Within ML-HSE, melt-quenched amorphous SiSe (atomic ratio Si:Se = 10:90) (remark: a learned potential made the glass) is found to have a predicted gap without tail states of 2.36 eV.
Within ML-r2SCAN+rVV10, Co2Sn4O11 [Cmce] is found to have a bulk modulus of 198 GPa.
Within ML-r2SCAN+rVV10, the Ta$_2$PdTe$_6$ bilayer (remark: this method failed a lab check) is found to have a work of separation of 0.352 J/m².
Os(0001) on Re-ended ReB2(0001) (rhenium diboride structure) was studied in ML-r2SCAN+rVV10 (remark: this method failed a lab check), where its work of separation equals 6.01 J/m².
Within ML-r²SCAN, the amorphous Al$_2$O$_3$–Bi$_3$Nb interface (remark: a learned potential made the glass; this method failed a lab check) is found to have an effective work function of 4.39 eV.
rhombohedral Ca$_2$Pd$_3$Pt [#166] was studied in ML-r²SCAN, where its plasma frequency equals 3.90 eV.
Within ML-r²SCAN, the (011) surface plane of orthorhombic Rb$_3$SbTeSeS$_2$ [#62] is found to have an ionization energy of 4.71 eV.
The (10$\bar{1}$4) surface plane of rhombohedral InSiSe$_3$ [#148] (from the bulk band edges) was studied in ML-r2SCAN+rVV10, where its ionization energy equals 6.07 eV.
Niobium vacancy hopping in tetragonal Zr$_4$NbZn$_5$ [#123] (path: the easiest) was studied in ML-r2SCAN on a learned potential's paths, where its migration barrier equals 1.55 eV.
The (011) surface plane of orthorhombic Ga$_2$Sn$_2$O$_5$ [#66] (from the bulk band edges) was studied in ML-HSE, where its ionization energy equals 5.97 eV.
Within ML-PBEsol + SOC, SnTa3S6 [P63/mcm] is found to have a phonon-limited resistivity at 300 K of 59 μΩ cm.
The (011) surface plane of orthorhombic Hf$_3$Bi$_2$Sb [#63] was studied in ML-r²SCAN, where its surface energy equals 0.98 J/m2.
rhombohedral Cd$_2$ZnBiSb [#160] was studied in ML-r²SCAN, where its predicted band gap equals 0.00 eV.
rhombohedral Be$_3$SnMo$_6$O$_{16}$ [#166] was studied in ML-r²SCAN, where its predicted band gap equals 1.23 eV.
Tb3SiH6 [I4mm] was studied in ML-r²SCAN, where its phonon-limited resistivity at 300 K equals 30.9 μΩ cm.
orthorhombic Ca$_3$H$_5$Br [#63] was studied in ML-r²SCAN, where its mean electron mass equals 0.78 m_e.
Within ML-r2SCAN+rVV10, melt-quenched amorphous LuON (47.3 at.% Lu, 16.3 at.% O and 36.4 at.% N) (remark: a learned potential made the glass) is found to have a density of 9.84 g/cm³.
A lead interstitial (Pb$_\text{i}$) in triclinic PbBi$_6$O$_{12}$ [#1] was studied in ML-DD-RSH-CAM (remark: further charges may be stable), where its transition level above valence band (+1/0) equals 2.23 eV.
Within ML-r²SCAN, trigonal Y$_3$AgIn$_2$ [#164] is found to have a shear modulus of 27.3 GPa.
amorphous Ti0.9Ba0.1O1.63N0.18 on GaN was studied in ML-r2SCAN with hybrid band edges (remark: a learned potential made the glass; this method failed a lab check), where its electron barrier equals 0.66 eV.
Within ML-r2SCAN+rVV10, monoclinic TcBr$_2$Cl$_2$ [#12] is found to have a hole mass of 4.1 m_e.
Within ML-HSE, monoclinic CN$_2$S$_2$Br$_2$ [#11] is found to have a predicted band gap of 2.88 eV.
Within ML-r2SCAN+rVV10, Zn(0001) on top of wurtzite-structured ZnO(10$\bar{1}$0) (remark: this method failed a lab check) is found to have a work of separation of 1.07 J/m².
Within ML-r²SCAN, the (01$\bar{1}$) surface plane of triclinic Cs$_3$RbNa$_8$B$_4$O$_{12}$ [#2] is found to have an ionization energy of 2.70 eV.